Surrogate-model predictions

Calculations on BaO (100) with a WS2 (0001) overlayer with estimated r2SCAN+rVV10 yield a work of separation of 0.4 J m⁻².